Neural-network predictions for real and hypothetical materials:

amorphous S50As29Se21 by an ML model of a learned potential => density ρ 3.18 g cm⁻³